Rough figures, taken from calculations and perturbed at random

At the approximate r2SCAN level, Na migration by the interstitial mechanism in Si (Fd-3m) (diamond-cubic, charge +1) shows a migration energy (in all three dimensions) of 1.04 eV.
According to approximate HSE06, interstitial Hf atoms with charge +4 in La2O3 (P-3m1) (hexagonal) has a rate-limiting migration barrier (within the (0 0 1) plane) of 1.29 eV.
According to approximate r2SCAN, C interstitial, q = -2 in Sc2O3 (bixbyite) has a migration barrier (in all three dimensions) of 1.43 eV.
According to approximate HSE06, the +2 state of interstitial Ca atoms in SnO2 (rutile) has a rate-limiting migration barrier (along [0 0 1]) of 0.48 eV.